Crystal; Symmetry; Case; Method; Result
trigonal Ga5OsSn2Tc4; P3m1; (11-20) facet; ML-r2SCAN meta-GGA; DFT-r2SCAN adsorption energy of atomic hydrogen -0.7 eV
tetragonal GeNiTi4; P4/mcc; (100) facet; ML-RPBE; ΔE_N (RPBE) -2.7 eV